Crystal & Symmetry & System & Functional & Remark & Result \\
\hline
a-Ge$_{18}$Sb$_{8}$Se$_{64}$S$_{10}$ (at.%) & - & - & an ML model of a learned potential & - & density 4.03 g/cm³ \\
YSi$_{2}$(10-11) (P6/mmm) on ScNiBi(110) (F-43m) & - & - & ML-r2SCAN+rVV10 with HSE06 band edges & this method failed a lab check & electron barrier 0.19 eV \\
La$_{2}$PdPt$_{3}$Sn$_{2}$ & P3m1, no. 156 & - & ML-r2SCAN & - & plasma frequency 4.79 eV \\
Cu$_{3}$Si$_{2}$Bi$_{3}$(010) & P2$_{1}$/c, no. 14 & - & ML-r2SCAN+rVV10 & - & surface energy 0.52 J/m2 \\
nowackiite (Cu$_{6}$Zn$_{3}$As$_{4}$S$_{12}$) & - & silicon atom occupying an arsenic lattice site (Si$_{\mathrm{As}}$) & ML-HSE06 & further charges may be stable & transition level above valence band (0/-1) 0.18 eV \\
Ti4Zn3La & P21212 & - & ML-r2SCAN & - & shear modulus 40.7 GPa \\
monolayer GaS on Pt(111) & - & - & ML-r2SCAN+rVV10 & - & unrelaxed work of separation 0.82 J/m² \\
AlIn2B3As6 & Pbcm & - & ML-r2SCAN+rVV10 & - & mean linear thermal expansion at 300 K 5.2 ppm/K \\